Rough figures, taken from calculations and perturbed at random

polar orthorhombic HfO$_{2}$, hydrogen interstitial migration, 1+ charge state by approximate r²SCAN → migration barrier (along [0 0 1]) 0.57 eV